Output of a DFT surrogate (not simulated directly):

[ML-optB86b-vdW] CrFeCoTe4 (space group P4mm): magnetic moment = 0.002 μB/atom